# A fitted model's guesses for real and hypothetical materials (not simulated directly)

monoclinic Sc6Sb3As2Se in No. 12 by ML-r2SCAN -> plasma energy ħω_p 3.15 eV
interface of AlAs1−xPx (x = 0.0625) with HgxZn1−xS (x = 0.5) grown on GaAs(001) by ML-HSE06 + SOC (remark: this method failed a lab check) -> barrier height for electrons going from the first layer to the second layer -0.98 eV
BaTiO3/NaSbO3 on BiAl0.25Sc0.75O3(001) by an ML model of a dielectric-dependent hybrid + SOC (remark: this method failed a lab check) -> barrier height for electrons going from the first layer to the second layer -1.02 eV
Ba3Ni2GeSi3O15 in Cc by ML-r2SCAN -> formation energy per atom -2.45 eV per atom
K3NaTc2O8 in C2/m by ML-HSE06 -> estimated band gap 1.53 eV
monoclinic C18H14Cl2CoN2 in No. 13 by ML-r2SCAN+rVV10 -> hole effective mass 13.5 m_e
In0.75Ga0.25P/Al0.625Ga0.375As0.6875P0.3125 on GaAs(001) by ML-HSE06 + SOC (remark: this method failed a lab check) -> barrier height for holes going from the first layer to the second layer 0.05 eV
Co2Si on GaP(001) by ML-r2SCAN -> interfacial energy γ 1.39 J m-2
trigonal Rb3DyNb2O8 in No. 164, oxygen vacancy (VO) by ML-DD-RSH-CAM (remark: further charges may be stable; 4f levels left out) -> acceptor ionization energy (0/-1) 7.05 eV
F-43m ScPtSb(110) on P63/mmc WSe2(0001) by ML-r2SCAN+rVV10 with HSE06 band edges -> barrier height for holes going from the film to the substrate 1.17 eV
cubic Sn in No. 227, dilute limit of Y doping by ML-r2SCAN -> solution enthalpy referenced to the pure solute element 0.08 eV
amorphous Ge37Li51Se12 by ML-r2SCAN+rVV10 (remark: a learned potential made the glass) -> mass density ρ_m 3.86 g/cm3
La2Pt4Al3 in Cmce, (401) surface by ML-PBEsol -> WF 3.61 eV
monoclinic Ag3Ga2IrO6 in No. 12 by ML-r2SCAN -> formation energy per atom -1.14 eV per atom
As0.25Te0.46Se0.29 glass by ML-r2SCAN+D3 (remark: a learned potential made the glass) -> estimated band gap E_g excluding band-tail states 1.12 eV
BiGaO2 in Pna21, (120) surface by ML-PBEsol -> surface energy per unit area 0.49 J m-2